This document contains no calculations or measurements, only machine-learned estimates of what each named method would give. Some random noise has been added.

Within the estimated HSE06 approximation, the E$_{bind}$ for neutral defects (energy released on pairing) for a substitutional Br impurity at the As site paired with interstitial vanadium in zinc-blende boron arsenide takes the value 1.1 eV.
For a cluster of one Se substituted next to a vacancy in germanium (Ge) with interstitial Mn attached (remark: all defects neutral), estimated HSE06 gives the interstitial-to-cluster binding energy as 3.75 eV.
The estimated r2SCAN+rVV10 work of separation (relaxed separated slabs minus the joined interface, per unit area, with the impurity on its preferred side) for Nb(110) on TiN(110) with O at an areal density of 4.5 nm^-2 where the two meet (remark: this method has passed no lab check, and failed one on pairs that react) is 3.11 J m-2.
In the estimated r2SCAN description of interstitial N at an interface site in the ScP (relaxed from COD 2310238)/Si(001) stack (remark: an idealized interface), the segregation energy per dopant atom is -2.6 eV.
Modelling Os(0001) in contact with ε-TaN-structured TaN(10$\bar{1}$1) across an interface containing N impurities at 9.9e14 cm⁻² (remark: this method has passed no lab check, and failed one on pairs that react) with estimated r2SCAN+rVV10, one finds that the work of separation after relaxation is 1.8 J m-2.
Checked the estimated r2SCAN+rVV10 impurity-modified work of separation for the interface between V(110) and V-ended SrVO$_3$(001) containing 2/3 ML of Ti (remark: this method has passed no lab check, and failed one on pairs that react) and got 4.08 J m-2.
For C on a host lattice site where YH$_2$ meets Si(001) (remark: an idealized interface), estimated r2SCAN gives the segregation energy as -0.26 eV.
For a system consisting of Au(i)–Au(Hf) in monoclinic hafnia (P21/c), the estimated HSE06 binding energy Eb (neutral pair from neutral constituents, positive = bound) is 2.27 eV.
